Surrogate-model predictions

- Al2O3 (space group C2/m), interstitial Cr diffusion, θ-phase, charge +1: ML-estimated HSE06 rate-limiting migration barrier 0.41 eV
- 3C-SiC, interstitial W atom [+2]: ML-predicted r2SCAN migration barrier 1.81 eV